Estimated by a model fitted to DFT

Calculations on Pm-3m TbZn(110)/Fm-3m NaBr(110) with ML-predicted r²SCAN+rVV10 (remark: this method failed a lab check: work of separation) yield a work of separation per unit area of 0.68 J m⁻².